Estimated by a model fitted to DFT

ML-HSE06 gives indium at a cerium site beside fluorine at an oxygen site in ceria (CeO2) in Fm-3m (remark: shallow levels aren't counted) a +2/+1 level below the conduction band minimum of 3.01 eV.

ML-predicted HSE06 gives a nearest-neighbor pair of Ti replacing a Si atom and a Pd_C substitution in 4H-SiC in P63mc (remark: shallow levels aren't counted) a E_C − ε(-1/-2) of 0.29 eV.

surrogate HSE06 predicts that the Ga_Si substitutional defect and Sn at a site normally held by Si side by side in alpha-quartz SiO2 (remark: shallow levels aren't counted) has a +1/0 level below the conduction band minimum of 7.62 eV.

estimated HSE06 predicts that a vacancy of Hf next to interstitial O in Hf0.5Zr0.5O2 in hafnia's polar orthorhombic form, with Hf and Zr in alternate (001) planes (remark: shallow levels aren't counted) has a -1/-2 thermodynamic level below the CBM of 3.75 eV.

surrogate HSE06 gives Na on Ga's site next to a vacancy of N in alpha-GaN (remark: shallow levels aren't counted) a distance of the +1/-1 level below the conduction band of 1.89 eV.

estimated HSE06 gives the P_Se substitutional defect adjacent to a single Se vacancy in zinc-blende ZnSe (remark: shallow levels aren't counted) a distance of the +1/-1 level below the conduction band of 0.73 eV.

ML-HSE06 predicts that the Li-on-Y substitution immediately neighbouring Li at an interstitial site in bixbyite Y2O3 (remark: shallow levels aren't counted) has a transition level below conduction band (+2/+1) of 5.17 eV.

estimated HSE06 gives Ag replacing a B atom paired with a vacancy on the N site in c-BN (remark: shallow levels aren't counted) a +2/+1 transition level relative to the CBM (downward) of 5.1 eV.

ML-estimated HSE06 predicts that a single Be atom replacing Mo in the first coordination shell of substitutional P on the S site in bulk 2H-MoS2 (remark: shallow levels aren't counted) has a transition level below conduction band (0/-1) of 1.21 eV.

estimated HSE06 gives C substituting for O immediately neighbouring interstitial Cr in MgO in Fm-3m (remark: shallow levels aren't counted) a +1/0 level below the conduction band minimum of 3.08 eV.

ML-estimated HSE06 predicts that the Cl_O-Mo_Zn complex in wurtzite ZnO (remark: shallow levels aren't counted) has a ε(+2/+1) measured down from the conduction band edge of 0.33 eV.

ML-estimated HSE06 gives a single La atom replacing Ga adjacent to the Ni_i defect in zinc-blende GaAs (remark: shallow levels aren't counted) a +2/+1 transition level relative to the CBM (downward) of 1.31 eV.